Surrogate-model predictions for materials that may not exist:

| crystal | space group | method | binding energy E_pol of a hole polaron [meV] |
|---|---|---|---|
| cubic double perovskite Sr2MgWO6 | - | ML-r2SCAN meta-GGA | 300 |
| Cu3CaO4 | Pmn21, No. 31 | ML-r2SCAN meta-GGA | 113 |
| ZrPt2O6 | P-31m, No. 162 | ML-r2SCAN meta-GGA | 146 |
| Bi23CuAl8O48 | C2/c, No. 15 | ML-r2SCAN meta-GGA | 186 |
| AlCd3GaTe6 | Cmce | ML-r²SCAN+rVV10 and r²SCAN | 16 |
| LaCoSO6 | P312, No. 149 | ML-r²SCAN+U | 293 |
| Rb3CuP2Au2 | P-3m1 | ML-r2SCAN meta-GGA | 31 |
| Li2PdP2O7 | Imma | ML-r2SCAN meta-GGA | 274 |